Estimates from a network trained on simulations for materials that may not exist (not first-principles results).

At the ML-DFT-HSE06 level, Cs₂NpTl₂Hg₂Br₁₂ (space group C2/c, #15) shows a sub-bandgap reflectance of 0.097.

According to ML-DFT-HSE06, CaCoF₄ (space group I4₁/a, #88) has a sub-bandgap reflectance of 0.0414.

At the ML-DFT-HSE06 level, SrMn(CO₃)₂ (space group P-1, #2) shows a sub-bandgap reflectance of 0.0611.

According to ML-DFT-r2SCAN, Sr₃Co₄O₉ (space group R3, #146) has a sub-bandgap reflectance of 0.195.

At the ML-DFT-HSE06 level, CoSbTe (space group Pbca, #61) shows a sub-bandgap reflectance of 0.415.

At the ML-DFT-PBEsol level, ScAlV₄O₈ (space group P2₁/c, #14) shows a sub-bandgap reflectance of 0.245.

According to ML-DFT-r2SCAN, CaV4S8 (space group Cm) has a sub-bandgap reflectance of 0.299.

According to ML-DFT-r2SCAN, Fr₃(CO₃)F (space group R-3c, #167) has a sub-bandgap reflectance of 0.0563.